Machine-learning estimates, not calculations

* ordered Hf0.5Zr0.5O2 (Pc), calcium–titanium defect pair (Ca(Hf)–Ti(Hf)), ordered mixed crystal: estimated HSE06 binding energy (positive if they attract) (Ca_Hf(0) + Ti_Hf(+1) → Ca_Hf–Ti_Hf(+1)) 0.5 eV